Machine-learning estimates, not calculations

[surrogate r²SCAN+rVV10] P42/mnm CoGa3 (111)/R-3m SrSn2As2 (0001): work of separation = 1 J/m²
[surrogate r²SCAN+rVV10] P-3m1 SrMg2Sb2(0001) on Cmme Pb2OClF(010): work of separation = 0.4 J/m²
[surrogate r²SCAN+rVV10] I4/mcm CoSn2 (110)/Pnma IrGe (001): work of separation = 2.2 J/m²
[surrogate r²SCAN+rVV10] Pnma ZrGe(001) on P213 RuSi(110) (remark: this method failed a lab check: work of separation): work of separation = 2.6 J/m²